Estimates only: a machine-learned model predicted what each named method would give, and no value below is a calculation or measurement. Some random noise has been added.

The short answer is that the estimated DFT (r2SCAN) segregation energy per atom (most stable interface position minus a position inside the semiconductor) for the Sn_Ge substitutional defect sitting between the PdSi (MnP type) film and the Ge (111) surface (remark: an idealized interface) is about -0.5 eV.
If estimated hybrid DFT (HSE06) is used for a defect pair of carbon on the antimony site and silicon on the gallium site in gallium antimonide, the resulting pairing energy (neutral defects, positive if bound) is about 1.2 eV.
For the work of separation (relaxed, with the impurity staying on whichever surface gives the lower energy) of Cu (001) on ScB2 (10-11) with 8.4e14 S atoms per square centimetre where the two meet (remark: this method has passed no lab check, and failed one on pairs that react), estimated r2SCAN+rVV10 yields about 1.6 J/m2.
Question: For an overlayer of Ga (010) on NiSi2 (110) with B at an areal density of 7.8 nm^-2 at the buried interface (remark: this method has passed no lab check, and failed one on pairs that react), what is the relaxed adhesion energy (work per area to split the interface, minimized over which surface keeps the impurity) in estimated r2SCAN+rVV10? Answer: 1.9 J/m2.
Result for Cl_{O}-Sb_{Ge} in quartz-type GeO₂, estimated hybrid DFT (HSE06) level, association energy for neutral defects (positive if bound): 1.2 eV.
If estimated hybrid DFT (HSE06) is used for the complex formed by a substitutional bromine impurity at the arsenic site and a substitutional beryllium impurity at the boron site in cubic boron arsenide, the resulting association energy (neutral defects, energy released on pairing) is 2.8 eV.
The predicted relaxed work of separation for Ru (0001)/tetragonal zirconia-structured HfO2 (001) with N at a dose of 2.6e14 cm^-2 between film and substrate (remark: this method failed a lab check: a work of adhesion's change between two substrates), using estimated r2SCAN+rVV10, is 1.62 J/m2.
Within the estimated r2SCAN+rVV10 approximation, the relaxed interfacial work of separation for an overlayer of Au (111) on YVO4 (100) with 2.2 atoms/nm² of O at the buried interface (remark: this method failed a lab check: a work of adhesion's change between two substrates) takes the value 0.5 J/m2.
Note that the estimated DFT (r2SCAN) work of separation after relaxation for an overlayer of Cu (111) on BaO-terminated BaZrO3 (001) with an amount of C equivalent to 2/3 ML at the buried interface (remark: not checked against measurements) is 0.8 J/m2.
If estimated DFT (r2SCAN) is used for YVO4 (100) coated with Au (111), with 2.2e14 atoms/cm² of O at the boundary (remark: not checked against measurements), the resulting relaxed work of adhesion is 0.3 J/m2.
For the segregation energy (best interface site versus semiconductor bulk, negative values favour pile-up) of Te occupying one Si site placed at the V3Si-on-SiGe (110) interface (remark: an idealized interface), estimated DFT (r2SCAN) yields -2.2 eV.
Using estimated hybrid DFT (HSE06), we find that the association energy for neutral pair from neutral constituents (energy released on pairing) for a complex of an In substitutional on Ge and the Zr interstitial in zinc-blende Si₀.₅Ge₀.₅ (#216, modeled as an ordered alloy) is 2.01 eV.
Estimated r2SCAN+rVV10 | corundum-structured Al2O3 (0001) coated with Pt (111), with 0.62 ML of C at the boundary (remark: this method failed a lab check: a work of adhesion's change between two substrates) | relaxed work of separation (cost per unit area of detaching the film, with the impurity on the more favourable face) | 0.8 J/m2
Estimated hybrid DFT (HSE06) predicts the binding energy (positive if they attract) (between neutral defects) for a C_N-Au_i pair in wurtzite GaN (P63mc) to be 1.1 eV.
